A fitted model's guesses for materials that may not exist (not simulated directly).

| Compound | Space group | Functional | Remark | Result |
|---|---|---|---|---|
| Sr$_{4}$MnN$_{4}$ | Imma | ML-r²SCANh | - | static relative permittivity 17.3 |
| In$_{0.8125}$Ga$_{0.1875}$As$_{0.5625}$P$_{0.4375}$–indium phosphide heterointerface (substrate: In$_{0.0625}$Ga$_{0.9375}$As(001)) | - | ML-HSE06 + SOC | this method failed a lab check | barrier height for holes going from In$_{0.8125}$Ga$_{0.1875}$As$_{0.5625}$P$_{0.4375}$ to InP 0.33 eV |
| F$\bar{4}$3m zinc telluride (110) on a P$\bar{3}$m1 lanthanum oxide (01$\bar{1}$1) substrate | - | ML-r²SCAN+rVV10 | this method failed a lab check | ideal work of separation 0.54 J/m^2 |
| Cs$_{2}$BaP$_{2}$O$_{6}$ | R$\bar{3}$m | ML-r2SCAN meta-GGA | - | formation energy -2.63 eV/atom |